Estimates for ideal, clean interfaces

| compound | functional | interface separation energy [J m⁻²] |
|---|---|---|
| Pm-3n V3Sn(100) covered by Pbam Y4C5(110) | estimated r²SCAN+rVV10 | 2.92 |
| Pm-3m TmIn3(111) on I4/mmm In(110) | estimated r²SCAN+rVV10 | 1.28 |
| Pm-3m MgAu(100) on P63/mmc Hf3Al3C5(0001) | estimated r²SCAN+rVV10 | 2.69 |
| R-3m Ba3Nb2O8(0001) covered by F-43m CuI(110) | estimated r²SCAN+rVV10 | 0.28 |